Calculated results with some random noise added

With approximate HSE06, we obtain for the silicon–fluorine complex (Si_Ga–Fᵢ) in wurtzite GaN (remark: Si_Ga–F_i(+2) can rearrange into a lower defect; F_i can rearrange into a lower defect) an association energy (Si_Ga (q = +1) + Fᵢ (q = +1) -> (Si_Ga-Fᵢ) (q = +2), energy cost of separating the pair) of -0.74 eV.

Calculations on the fluorine–fluorine complex (F_O–Fᵢ) in c-In₂O₃ with approximate HSE06 (remark: F_i can rearrange into a lower defect) yield an association energy (F_O (q = +1) + Fᵢ (q = 0) -> (F_O-Fᵢ) (q = +1), energy cost of separating the pair) of 0.1 eV.

With approximate HSE06, we obtain for the silicon–oxygen complex (Si_C–Oᵢ) in 4H-SiC (P6₃mc) an association energy (Si_C (q = 0) + Oᵢ (q = 0) -> (Si_C-Oᵢ) (q = 0), energy cost of separating the pair) of 1.19 eV.

With approximate HSE06, we obtain for the gallium–germanium complex (Ga_Al–Ge_Al) in 2H-AlN an association energy (Ga_Al (q = 0) + Ge_Al (q = -1) -> (Ga_Al-Ge_Al) (q = -1), energy cost of separating the pair) of -0.04 eV.

Calculations on interstitial H next to interstitial H in zinc-blende SiGe (F-43m) (an ordered alloy) with approximate HSE06 yield an association energy (neutral defects, energy cost of separating the pair) of 2.96 eV.

Calculations on the aluminum–vacancy complex (Al_Zn–V_S) in sphalerite (ZnS) with approximate HSE06 yield an association energy (Al_Zn (q = +1) + V_S (q = +2) -> (Al_Zn-V_S) (q = +3), energy cost of separating the pair) of -1.17 eV.

With approximate HSE06, we obtain for the vacancy–lithium complex (V_Ge–Liᵢ) in diamond-cubic Ge (Fd3̄m) (remark: the atom fills the vacancy) an association energy (neutral defects, energy cost of separating the pair) of 1.58 eV.

With approximate HSE06, we obtain for F on O's site next to W on Hf's site in HfZrO4 (Pc) (an ordered alloy) (remark: some electrons of F_O–W_Hf(-2) may be the host's own; some electrons of W_Hf(-3) may be the host's own) an association energy (F_O (q = +1) + W_Hf (q = -3) -> (F_O-W_Hf) (q = -2), energy cost of separating the pair) of 0.74 eV.

Calculations on the niobium–vacancy complex (Nb_Sn–V_Sn) in tetragonal rutile SnO₂ with approximate HSE06 (remark: the host may rearrange around Nb_Sn–v_Sn(0); Nb_Sn–v_Sn can rearrange into a lower defect; v_Sn(0) can rearrange into a lower defect; the host may rearrange around v_Sn(0); v_Sn can rearrange into a lower defect) yield an association energy (neutral defects, energy cost of separating the pair) of 3.2 eV.

With approximate HSE06, we obtain for Sc on Hf's site next to Ti on Hf's site in monoclinic HfO2 (P21/c) an association energy (Sc_Hf (q = -1) + Ti_Hf (q = 0) -> (Sc_Hf-Ti_Hf) (q = -1), energy cost of separating the pair) of 0.24 eV.

Calculations on the carbon–lithium complex (C_O–Liᵢ) in quartz (SiO₂) (P3₂21) with approximate HSE06 (remark: the host may rearrange around C_O–Li_i(+3); C_O–Li_i(+3) may not be converged) yield an association energy (C_O (q = +2) + Liᵢ (q = +1) -> (C_O-Liᵢ) (q = +3), energy cost of separating the pair) of -1.62 eV.

With approximate HSE06, we obtain for O on N's site next to interstitial H in Si2N2O (Cmc21) an association energy (Fermi energy at mid-gap, energy cost of separating the pair) of 1.69 eV.